Approximate values from a learned model for real and hypothetical materials (not simulated directly).

crystal & space group & functional & elastic stiffness C13 [GPa] \\
\hline
ScPSe$_{2}$S$_{2}$ & C2/m & ML-r2SCAN+rVV10 & 10 \\
Pt$_{2}$Ni$_{2}$ZnV$_{3}$Nb$_{4}$ & P4/mmm & ML-r2SCAN & 153 \\
Ni$_{2}$YLaGe$_{2}$ & P$\bar{3}$m1 & ML-r2SCAN & 70 \\
Al$_{3}$Zr$_{5}$Cr & P6$_{3}$/mcm & ML-r2SCAN & 52 \\
AuSc & Pnma & ML-r2SCAN & 85 \\
Ni$_{2}$Ta & P6/mmm & ML-r2SCAN & 133 \\
ZnCu$_{2}$CaRa$_{2}$O$_{6}$ & P4/mmm & ML-r2SCAN & 38 \\
Ca$_{5}$Y$_{2}$P$_{10}$Ir$_{2}$Ru$_{3}$Rh$_{3}$ & I4/mmm & ML-r2SCAN & 59 \\
TaBiCa$_{2}$O$_{6}$ & R$\bar{3}$ & ML-r2SCAN & 92 \\
Al$_{3}$GaPd$_{2}$Ca$_{2}$ & Cm & ML-r2SCAN & 40 \\
ZrTaNb2V2Mo5 & C2/m & ML-r2SCAN & 156 \\
Ga$_{3}$BeLiAs$_{4}$ & I222 & ML-r2SCAN+rVV10 & 39 \\
Zn$_{2}$TaHf$_{3}$ & P4/mmm & ML-r2SCAN & 111 \\
Nd2MgBiSb & P4122 & ML-r2SCAN+rVV10 and r2SCAN & 35 \\
NiAsO3 & R-3 & ML-r2SCAN+U & 67 \\
CuNdSi$_{2}$ & Cmcm & ML-r2SCAN & 73 \\
AcMgAl3 & P4/mmm & ML-r2SCAN & 38 \\
Pd$_{5}$Zr$_{4}$Mg & P4/mmm & ML-r2SCAN & 118 \\
Ta$_{4}$PdCo$_{2}$Se$_{12}$ & Pm & ML-r2SCAN+rVV10 & 19 \\
BaTlH5 & Pna21 & ML-r2SCAN & 16 \\
ZnLuCsTe$_{3}$ & Cmcm & ML-r2SCAN+rVV10 & 9 \\
ScLuO$_{2}$I$_{2}$ & Pmm2 & ML-r2SCAN+rVV10 & 10 \\
TiHf$_{2}$C$_{3}$ & P$\bar{3}$m1 & ML-r2SCAN & 126 \\
Ac2CoTiO6 & P21/c & ML-r2SCAN+U & 125 \\
Ag$_{2}$Al$_{4}$TiZr$_{5}$Mg$_{7}$ & R$\bar{3}$m & ML-r2SCAN & 40 \\
SnCdF$_{4}$ & P4/nmm & ML-r2SCAN+rVV10 & 26 \\
V$_{2}$FeAg$_{2}$CsO$_{8}$ & P$\bar{3}$ & ML-r2SCAN+U & 53 \\
Hf$_{4}$Cu$_{3}$Ge$_{3}$Mo$_{2}$C$_{8}$ & P$\bar{3}$m1 & ML-r2SCAN & 102 \\
Pb$_{2}$La$_{3}$Ca & P4/mmm & ML-r2SCAN & 26 \\
Mo$_{2}$AlCoTa & Pm & ML-r2SCAN & 139 \\
LaCo5P2 & Immm & ML-r2SCAN & 100 \\
Cu4Au3Al2 & P-6m2 & ML-r2SCAN & 111 \\